According to ML-DFT (r2SCAN), the (130) surface of AlGa3Bi4N8 [Cmcm] has an adsorption energy E_ads of H at the r2SCAN level of -0.8 eV.

According to an ML model of the study of adsorption in HSE06 (starting from r2SCAN's structures), the (0001) surface plane of Ca1 O6 Sb2 [P-31m, #162] has a CO adsorption energy (HSE06) of -0.3 eV.

At the ML-RPBE level, the (10-17) surface plane of Au2 Bi1 In2 Mg3 Pd3 [R-3m, #166] shows an energy of hydrogen adsorption with the revised Perdew–Burke–Ernzerhof (RPBE) functional of 0.1 eV.

According to ML-DFT (r2SCAN), the (211) surface plane of Cu6 Ge1 Mg2 Si2 [P4/mmm, #123] has an adsorption energy E_ads of S at the r2SCAN level of -1.7 eV.

According to ML-DFT (r2SCAN), the (100) surface plane of Ga3 Rh1 Sc4 [Pmm2, #25] has an adsorption energy E_ads of F at the r2SCAN level of -2.8 eV.

At the ML-DFT (r2SCAN) level, the (10-12) surface plane of N3 Y1 Zr2 [P-3m1, #164] shows an adsorption energy E_ads of S at the r2SCAN level of -1.9 eV.

According to ML-RPBE, the (114) surface plane of As2 Ge4 P1 Sr2 [I-4m2, #119] has an energy of hydrogen adsorption with the revised Perdew–Burke–Ernzerhof (RPBE) functional of -0.2 eV.

According to an ML model of the study of adsorption in HSE06 (starting from r2SCAN's structures), the (001) surface plane of Eu1 K1 S4 Si1 [P-1, #2] has a HSE06-calculated hydrogen adsorption energy ΔE_H of 0.0 eV.

According to an ML model of the study of adsorption in HSE06+D4 (starting from r2SCAN's structures), the (20-23) surface plane of Cl1 N1 Pr2 [P6_3/mmc, #194] has an adsorption energy of hydrogen from HSE06 with the D4 dispersion correction of -1.1 eV.

At the ML-DFT (r2SCAN) level, the (010) surface plane of Ba2 Mg1 Pd4 Sr1 [P2/c, #13] shows an adsorption energy E_ads of O at the r2SCAN level of -1.0 eV.

According to ML-DFT (r2SCAN), the (011) surface plane of Nd1 O4 V1 [P1, #1] has an adsorption energy E_ads of O at the r2SCAN level of 3.2 eV.

At the ML-DFT (r2SCAN) level, the (221) surface plane of Ag4 O8 V1 W1 [F-43m, #216] shows a *CH3 adsorption energy ΔE from r2SCAN of -0.2 eV.

At the ML model of the study of adsorption in HSE06+D4 (starting from r2SCAN's structures) level, the (11-20) surface of ZnAlON [R32] shows an adsorption energy of hydrogen from HSE06 with the D4 dispersion correction of -0.5 eV.

At the ML-DFT (r2SCAN) level, the (001) surface of Sn2TiSe3 [C2/m] shows a *H2O adsorption energy ΔE from r2SCAN of -0.3 eV.

At the ML model of the study of adsorption in HSE06+D4 (starting from r2SCAN+rVV10's structures) level, the (10-10) surface of MgHfB4 [P6/mmm] shows a HSE06-D4 adsorption energy of CO of -2.3 eV.

At the ML-DFT (r2SCAN) level, the (31-2) surface plane of Ba2 Mg2 Sb3 [C2/m, #12] shows a *OOH adsorption energy ΔE from r2SCAN of 2.1 eV.

At the ML-RPBE level, the (10-14) surface of Hf2ON [R-3m] shows a RPBE adsorption energy of CO of -1.7 eV.

At the ML model of the study of adsorption in HSE06+D4 (starting from r2SCAN's structures) level, the (101) surface plane of Ba1 Sm2 Te4 [Pnma, #62] shows a HSE06-D4 adsorption energy of OH of -0.6 eV.

According to ML-DFT (r2SCAN), the (30-31) surface plane of Al1 Ni3 Y1 Zn1 [P-62m, #189] has a *OOH adsorption energy ΔE from r2SCAN of 1.8 eV.

According to ML-RPBE, the (211) surface plane of Ta [Im-3m, #229] has an energy of hydrogen adsorption with the revised Perdew–Burke–Ernzerhof (RPBE) functional of -0.8 eV.

According to an ML model of the study of adsorption in HSE06+D4 (starting from r2SCAN+rVV10's structures), the (001) surface plane of Fe13 Ga9 [C2/m, #12] has an adsorption energy of oxygen from HSE06 with the D4 dispersion correction of -0.2 eV.

At the ML-DFT (r2SCAN) level, the (131) surface plane of B1 N1 U2 [Cmcm, #63] shows a *CH3 adsorption energy ΔE from r2SCAN of -0.1 eV.

According to ML-RPBE, the (100) surface plane of Fe1 Mg14 Zn1 [Amm2, #38] has an energy of oxygen adsorption with the revised Perdew–Burke–Ernzerhof (RPBE) functional of -1.8 eV.

At the ML model of the study of adsorption in HSE06 (starting from r2SCAN's structures) level, the (215) surface plane of Hf1 Ir2 Mg1 [P4/mmm, #123] shows a HSE06-calculated sulfur adsorption energy ΔE_S of -2.6 eV.